Estimates, from a fitted model

compound | ML-estimated bulk modulus K [GPa]
SrSm2In2O7 | 150
CeCr2Sn2C | 103
Zr0.11Mo0.89B2 | 279
EuCrAs3 | 60
LaCrP3 | 105
Ti3Si0.6Ge0.4C2 | 173
MgMnNiO4 | 164
Tm4Ni3Cl6O24 | 52
Cs3H5Mn (No. 140) | 11.4
CsEu(FeP)4 | 58
LaH2SeClBr2 | 22.9
IrNi2 | 249
O4Zn2Zr | 160
MnSb6 | 43.8
Cs7Bi2Se3Br25 | 12.8
BaTi(GeO3)3 | 101